compound	space group	system	method	N adsorption energy (BEEF-vdW) [eV]
Cr4GaGe3	R3	(11-20) surface	ML-BEEF-vdW, on RPBE's structures	-0.6